# ML estimates for materials that may not exist (not calculations)

ML-r²SCAN+rVV10 with HSE06 band edges gives monolayer Bi₂Se₃ contacted by Rh(110) (remark: this method failed a lab check) a barrier height ΦBn of -0.49 eV.